Ba₁₀Hf₃Ti₅Ge₂O₃₀ [Pbcn] by ML-r2SCAN (remark: without LO-TO splitting) → highest optical phonon frequency at Γ 861 cm⁻¹
Th4Sb5Mo2N12 [R-3m] by ML-r2SCAN → B_0 72 GPa
Li₃BiN₂ [P2₁/c], native Bi interstitial by ML-r2SCAN with HSE06 band edges (remark: further charges may be stable) → (0/-) CTL above the VBM 1.5 eV
Mn₃Al₆V₃O₁₆(011̄1) surface [P3̄m1], from the bulk band edges by ML-HSE06 → valence band maximum below the vacuum level 4.6 eV
ZnAlInO₄ [Pmc2₁] by ML-r2SCAN → G-modulus 79 GPa
HfO₂–crystalline Ru₃Pt interface, interfacial oxygen 7 nm⁻² by ML-r2SCAN (remark: a learned potential made the glass; this method failed a lab check) → effective work function of the metal on the dielectric 5.9 eV
V₂C–BP (110) interface by ML-r2SCAN → specific interface energy γ_i 2.0 J/m2
ZrO₂–crystalline Pb₃HfN₄ interface, interfacial oxygen 7 nm⁻² by ML-r2SCAN (remark: a learned potential made the glass; this method failed a lab check) → effective work function of the metal on the dielectric 4.7 eV
FrPbF₃ [Cmcm] by ML-HSE06 → heat of formation -2.5 eV per atom
CuFeBiO₄ [Imma] by ML-r2SCAN+U → G-modulus 41 GPa
Mg₂Ag₃Sn₃S₂Cl₁₁ [P1̄] by ML-r2SCAN → high-frequency dielectric constant ε_∞ (r2SCAN) 4.2
NiInO₃ [P2₁/c], for T = 300 K by ML-r2SCAN+U → κ_L (isotopically pure) 6 W/m·K
DyMgMn₂Cu₂ [Pnma] by ML-r2SCAN → B_0 76 GPa
C28H18N6 [P-1] by ML-r2SCAN+rVV10 → valence-band hole effective mass 6 m_e
Mn (manganese) [P6₃/mmc], Cu as a dilute alloying solute by ML-r2SCAN → solution enthalpy referenced to the pure solute element 0.0 eV
Pr₂Cu₂Co [P4/mbm] by ML-r2SCAN → heat of formation 0.0 eV per atom
β-AlY₀.₂₅Ga₀.₇₅O₃–β-Al₀.₅Ga₁.₅O₃ heterointerface, pseudomorphic on β-Ga₂O₃(010) by an ML model of a dielectric-dependent hybrid + SOC (remark: this method failed a lab check) → CBO (β-Al₀.₅Ga₁.₅O₃ relative to β-AlY₀.₂₅Ga₀.₇₅O₃) -0.8 eV
Al₂O₃–crystalline NbRu interface, interfacial oxygen 7 nm⁻² by ML-r2SCAN (remark: a learned potential made the glass) → unrelaxed work of separation 2.2 J/m2
orthorhombic YGe₃ (010)/orthorhombic Ru₄Si₃ (001) interface by ML-r2SCAN+rVV10 (remark: this method failed a lab check) → work of interfacial separation 3.3 J/m2
ordered Sc₀.₂₅Al₀.₇₅N [Cm], H interstitial defect by an ML model of the study of a defect (r2SCAN, against HSE06's band edges) (remark: further charges may be stable) → ΔE_f of the defect at midgap under optimal growth conditions for its formation 1.4 eV
LaLiMo₂O₈ [P1̄] by ML-r2SCAN, quasi-harmonic to first order → α_V/3 at room temperature (r2SCAN) 14 ppm/°C
LiSr₃In [Cmcm] by ML-r2SCAN+rVV10 → B_0 18 GPa
La₀.₅Y₀.₅ScO₃–Sr₀.₅Pb₀.₅Zr₀.₇₅Sn₀.₂₅O₃ heterointerface, pseudomorphic on PbZrO₃(001) by an ML model of a dielectric-dependent hybrid + SOC (remark: this method failed a lab check) → VBO (La₀.₅Y₀.₅ScO₃ relative to Sr₀.₅Pb₀.₅Zr₀.₇₅Sn₀.₂₅O₃) -0.6 eV
YAl₂P₃ [Cc], for T = 300 K by ML-r2SCAN → κ_L (isotopically pure) 6 W/m·K